A fitted model's guesses for possibly hypothetical materials (not calculations)

1. Pb3Ta on amorphous ZrO2: ML-DFT-r2SCAN (remark: a learned potential made the glass; this method failed a lab check) metal gate effective work function 4.16 eV
2. In$_{0.75}$Al$_{0.1875}$Ga$_{0.0625}$As/In$_{0.5625}$Al$_{0.4375}$As$_{0.9375}$P$_{0.0625}$ heterostructure on a (110) Hg$_{0.4375}$Mg$_{0.5625}$Se substrate: ML-HSE06 + spin-orbit coupling (remark: this method failed a lab check) CBO (second layer − the first layer) 0.29 eV
3. melt-quenched amorphous Si$_{0.51}$B$_{0.34}$Ba$_{0.15}$O$_{0.656}$N$_{0.683}$: ML-r2SCAN+rVV10 (remark: a learned potential made the glass) Young's modulus 85 GPa
4. BaPt2Zn3 (space group P6/mmm): ML-DFT-r2SCAN plasma frequency ω$_{p}$ 5.33 eV
5. melt-quenched amorphous 83.7SiO$_{2}$-12.8Al$_{2}$O$_{3}$-3.5Sc$_{2}$O$_{3}$ (mol%): an ML model of a learned potential volumetric mass density 2.34 g cm⁻³
6. film of La$_{2}$Zr$_{2}$O$_{7}$(110) (Fd-3m) on TmNiSb(110) (F-43m): ML-r2SCAN+rVV10 with HSE06 band edges (remark: 4f levels left out) VBO (film − the substrate) -4.07 eV
7. Ni$_{2}$GeO$_{4}$ (space group Pnma), nickel vacancy diffusion, ion charge: 2, path: the easiest: ML-HSE06 on a learned potential's paths migration barrier 0.88 eV
8. BiVO$_{4}$ (bismuth vanadium oxide) (space group I4$_{1}$/amd), O$_{\mathrm{i}}$ center: ML-DFT-HSE06 (remark: further charges may be stable) (+1/0) charge transition level above the VBM 0.73 eV
9. K2Pd2Sn (space group Immm), (015) surface: ML-DFT-PBEsol work function Φ 2.69 eV
10. SiTe$_{2}$ (space group P2$_{1}$/c), Va$_{\mathrm{Si}}$ center: ML-r2SCAN+rVV10 with HSE06 band edges (remark: further charges may be stable) (+1/0) charge transition level above the VBM 0.21 eV
11. MgHf3Ca4 (space group R-3m), (01-18) surface: ML-DFT-r2SCAN work function Φ 3.01 eV
12. amorphous Ni57Al36Co7 oxide: ML-r2SCAN+rVV10 (remark: a learned potential made the glass) volumetric mass density 4.57 g cm⁻³
13. intermetallic BaSrZn (space group P4/mmm): ML-DFT-r2SCAN K$_{0}$ 17.1 GPa
14. a-Co$_{77}$P$_{11}$Mo$_{9}$B$_{3}$: ML-DFT-r2SCAN (remark: a learned potential made the glass) formation energy 0.02 eV/atom
15. FrLiCdO2 (space group C2/m): ML-DFT-r2SCAN hole effective mass m$_{p}$* 3.02 mₑ
16. Lu$_{5}$PtS$_{4}$ (lutetium platinum sulfide) (space group I4/mmm): ML-DFT-r2SCAN plasma frequency ω$_{p}$ 4.19 eV
17. SrCO$_{3}$·H$_{2}$O (space group Cmcm): ML-r2SCAN+rVV10 ΔH$_{f}$ -1.89 eV/atom
18. amorphous Fe49Al29Sr22 oxide: ML-r2SCAN+rVV10 (remark: a learned potential made the glass) formation energy -2.73 eV/atom
19. Li$_{3}$Ta$_{8}$Ir$_{8}$Al$_{3}$Sn$_{5}$ (space group Pmm2): ML-DFT-HSE06 optical permittivity ε$_{opt}$ 16.2
20. R-3 Zn2SiO4(11-20) on P-3m1 La2O3(0001): ML-r2SCAN+rVV10 with HSE06 band edges VBO (film − the substrate) -1.05 eV
21. Bi$_{2}$O$_{3}$ (bismuth oxide) (space group Fd-3m), Ge$_{\mathrm{O}}$ center: an ML model of the study of a defect (r2SCAN+rVV10, against HSE06's band edges) (remark: further charges may be stable) ΔH$_{f}$ of the defect at E$_{F}$ = E$_{VBM}$ + E$_{g}$/2 in its most favorable growth limit 3.76 eV
22. BaPdSe$_{2}$ (barium palladium selenide) (space group Cmcm): ML-DFT-HSE06 optical permittivity ε$_{opt}$ 7.20
23. MgBeC$_{6}$ (magnesium beryllium carbide) (space group Imma): ML-r2SCAN+rVV10 modulus of elasticity in shear 91 GPa
24. intermetallic LaOsY (space group P2$_{1}$/c): ML-DFT-r2SCAN plasma frequency ω$_{p}$ 1.80 eV